Estimated by a model fitted to DFT

| crystal | functional | remark | result |
|---|---|---|---|
| BaTiF₆(112̄0) covered by TiSe₂(0001) | surrogate r2SCAN+rVV10 | this method failed a lab check: work of separation | interface separation energy 0.16 J m⁻² |
| P213 CoSi(100) on R-3m Ti8C5(01-12) | surrogate r2SCAN+rVV10 | - | interface separation energy 3.92 J m⁻² |
| Co₂MnGe(110) covered by V₂GaC(0001) | surrogate r2SCAN+rVV10 | - | interface separation energy 5.19 J m⁻² |
| NaBr(100) covered by TbZn(110) | surrogate r2SCAN+rVV10 | this method failed a lab check: work of separation | interface separation energy 0.5 J m⁻² |
| InGaO₃(112̄0) covered by AuBr(001) | surrogate r2SCAN+rVV10 | - | interface separation energy 0.3 J m⁻² |
| P-3m1 CaMg2As2(10-11) on P-3m1 BaMg2P2(10-11) | surrogate r2SCAN+rVV10 | - | interface separation energy 1.09 J m⁻² |
| NdGa₂(101̄1) covered by MoP(0001) | surrogate r2SCAN+rVV10 | - | interface separation energy 3.55 J m⁻² |
| hexagonal Co(0001) covered by TiIr₃(110) | surrogate r2SCAN+rVV10 | - | interface separation energy 4.35 J m⁻² |
| NbSe₃(001) covered by PtSb(101̄0) | surrogate r2SCAN+rVV10 | - | interface separation energy 0.51 J m⁻² |
| β-W(111) covered by LaCu₂(0001) | surrogate r2SCAN+rVV10 | - | interface separation energy 4.72 J m⁻² |
| SiGe(110) covered by Co₂MnSi(110) | surrogate r2SCAN+rVV10 | this method failed a lab check: work of separation | interface separation energy 3.29 J m⁻² |
| ScGe(001) covered by Pd(100) | surrogate r2SCAN+rVV10 | - | interface separation energy 3.93 J m⁻² |
| Y(0001) deposited on NbO(110) (niobium monoxide type) | surrogate r2SCAN+rVV10 | this method has passed no lab check, and failed one on pairs that react | work of interfacial separation per unit area 3.29 J m⁻² |
| P63/mmc Ti3AlC2(0001) on C2/m GaTe(20-1) | surrogate r2SCAN+rVV10 | this method failed a lab check: work of separation | interface separation energy 1.71 J m⁻² |
| InF₃(011̄2) covered by NbPd₃(112) | surrogate r2SCAN+rVV10 | this method failed a lab check: work of separation | interface separation energy 1.72 J m⁻² |
| Ru(0001) covered by TaIr₃(111) | surrogate r2SCAN+rVV10 | - | interface separation energy 6.2 J m⁻² |
| Cr(110) deposited on BaWO₄(001) (scheelite type) | surrogate r2SCAN+rVV10 | this method failed a lab check: a work of adhesion's change between two substrates | work of interfacial separation per unit area 1.4 J m⁻² |
| hexagonal MoTe₂(0001) covered by PaN(111) | surrogate r2SCAN+rVV10 | this method failed a lab check: work of separation | interface separation energy 1.89 J m⁻² |
| Zn₃P₂(001) covered by ScS(100) | surrogate r2SCAN+rVV10 | this method failed a lab check: work of separation | interface separation energy 0.5 J m⁻² |
| ZnPdF₆(011̄2) covered by ZnO(101̄0) | surrogate r2SCAN+rVV10 | - | interface separation energy 0.79 J m⁻² |
| MgSb₂O₆(001) covered by TaAs(101) | surrogate r2SCAN+rVV10 | this method failed a lab check: work of separation | interface separation energy 2.82 J m⁻² |
| ScVO₄(100) covered by YVO₄(100) | surrogate r2SCAN+rVV10 | - | interface separation energy 1.55 J m⁻² |
| AlInN₂(010) [wurtzite (10-10)] covered by Cs₂S(101) | surrogate r2SCAN+rVV10 | - | interface separation energy 0.83 J m⁻² |
| LaGa₂(101̄2) covered by Fe₃O₄(100) | surrogate r2SCAN+rVV10 | - | interface separation energy 1.84 J m⁻² |